Properties predicted by machine learning for possibly hypothetical materials (not simulated directly):

[ML-r2SCAN+rVV10] Y3Sc3IrGe2 (space group Amm2): rigidity modulus = 51 GPa
[ML-r2SCAN+rVV10 with HSE06 band edges] Pnnm PtO2 (100) with a Fm-3m Al (111) overlayer (remark: this method failed a lab check): electron Schottky barrier = 0.9 eV
[ML-r2SCAN] scandium carbide (ScC2) (space group Cmmm): rigidity modulus = 68 GPa
[ML-r2SCAN+rVV10] glassy Te19.3Si12.6Al5.2O45.3N17.6 (remark: a learned potential made the glass): Young's modulus of elasticity = 72 GPa
[ML-r2SCAN+rVV10] amorphous Si92Al8 oxynitride with 62% N (remark: a learned potential made the glass): Young's modulus of elasticity = 193 GPa
[ML-r2SCAN+rVV10] Cu7Te8 (space group P4/mmm), (001) surface: surface energy = 0.3 J/m²
[ML-r2SCAN] TiAl/AlN (000-1) Schottky junction: interfacial energy = 1.7 J/m²
[ML-r2SCAN] BrNaO2 (space group P-62m): effective mass of a hole (m*h) = 2.7 mₑ
[ML-r2SCAN+rVV10] Br10Cl16Na10Os3Pd2 (space group P2_1): effective mass of a hole (m*h) = 10 mₑ
[ML-HSE06 + SOC] junction between HgxZn1−xS (x = 0.375) and InxGa1−xP (x = 0.6875), coherently strained to (001)-oriented InAs0.156P0.844 (remark: this method failed a lab check): valence band lineup (Hg0.375Zn0.625S measured from In0.6875Ga0.3125P) = -0.4 eV
[ML-r2SCAN+rVV10] glassy Se-As-Ge (16 at.% As and 10 at.% Ge, balance Se) (remark: a learned potential made the glass): Young's modulus of elasticity = 13 GPa
[ML-r2SCAN+rVV10] TlSc3(AsO3)4 (space group R32): CBM effective mass = 2.2 mₑ
[ML-r2SCAN] cerium palladium oxide (Ce4PdO9) (space group Fmmm): high-frequency relative permittivity = 7.2
[ML-r2SCAN+rVV10] Pm-3m TlBr (110) deposited on P-3m1 Ge2Sb2Te5 (0001) (remark: this method failed a lab check): work of separation = 0.3 J/m²
[ML-HSE06 + SOC] junction between AlxGa1−xSb (x = 0.1875) and InxAl1−xAs (x = 0.3125), coherently strained to (001)-oriented GaSb (remark: this method failed a lab check): conduction band lineup (In0.3125Al0.6875As measured from Al0.1875Ga0.8125Sb) = -0.2 eV
[ML-r2SCAN+U] zinc cobalt oxide (Zn2Co3O8) (space group P-1): rigidity modulus = 58 GPa
[ML-r2SCAN+rVV10] Cs2MnO6P2 (space group P2_1/c): effective mass of a hole (m*h) = 20 mₑ
[ML-r2SCAN] AlSi2As (space group P3m1): rigidity modulus = 52 GPa
[ML-HSE06] BeZnSn2As4 (space group I-4), Al on Be's site (remark: further charges may be stable): (+1/0) level relative to the valence band maximum = 1.1 eV
[ML-r2SCAN+rVV10] PbLa2Te2 (space group P4/mbm): predicted energy band gap = 0.0 eV
[ML-r2SCAN] calcium lithium zinc phosphide (Ca4Li3Zn2P5) (space group P6_3/mmc): CBM effective mass = 0.6 mₑ
[ML-r2SCAN] Mg-Ru-Pt-Al compound MgRuPtAl (space group F-43m), (100) face: WF = 4.0 eV
[ML-r2SCAN+rVV10] Sr5Ge2Sb2 (space group Cmce): CBM effective mass = 0.8 mₑ
[ML-r2SCAN with HSE06's shift] glassy germanium silicon niobium oxide (Ge0.64Si0.25Nb0.11O2.055) (remark: a learned potential made the glass; this method failed a lab check): predicted Tauc bandgap Eg = 5.2 eV